Machine-learning estimates, not calculations

When orthorhombic Te₂SO₇ (110) covered by fcc Al (110) is calculated with ML-r2SCAN+rVV10 (remark: this method failed a lab check: work of separation), the separation work is 1.78 J/m2.

We ran ML-r2SCAN+rVV10 on hexagonal SrAgP (101̄2) covered by rhombohedral Bi₂Te₂S (0001) and found that its separation work is 0.67 J/m2.

We ran ML-r2SCAN+rVV10 on hexagonal Sc₅Si₃ (0001) covered by hexagonal TaSi₂ (0001) and found that its separation work is 3.19 J/m2.

We ran ML-r2SCAN+rVV10 on orthorhombic Ag₂SO₄ (011) covered by tetragonal V₃B₂ (110) (remark: this method failed a lab check: work of separation) and found that its separation work is 2.65 J/m2.